Estimated by a model fitted to DFT

Im-3m K(100) with a Pm-3m ScRh<sub>3</sub>(100) overlayer
functional: ML-r²SCAN+rVV10
work of separation: 1.5 J/m2

P6/mmm NbB2(0001) on Cmc21 Bi2GeO5(100)
functional: ML-r²SCAN+rVV10
remark: this method failed a lab check: work of separation
work of separation: 3.8 J/m2

Im-3m Na(111) on R-3 CrGeTe3(0001)
functional: ML-r²SCAN+rVV10
remark: this method failed a lab check: work of separation
work of separation: 0.6 J/m2

Fm-3m DyH<sub>2</sub>(110) with a Cmce Ga(111) overlayer
functional: ML-r²SCAN+rVV10
work of separation: 1.5 J/m2

I4mm Pb<sub>2</sub>ZrTiO<sub>6</sub>(100) [perovskite (110)] with a P2<sub>1</sub>3 ZrOS(110) overlayer
functional: ML-r²SCAN+rVV10
work of separation: 1.7 J/m2

R-3m CuInO<sub>2</sub>(11-20) with an I4/mmm ZrH<sub>2</sub>(101) overlayer
functional: ML-r²SCAN+rVV10
remark: this method failed a lab check: work of separation
work of separation: 1.8 J/m2

P63mc Ru7B3(10-10) on P6/mmm ThNi2(10-10)
functional: ML-r²SCAN+rVV10
work of separation: 4.5 J/m2

Pbcn W<sub>2</sub>C(101) with a P6<sub>3</sub>/mmc CrSb(0001) overlayer
functional: ML-r²SCAN+rVV10
work of separation: 3.8 J/m2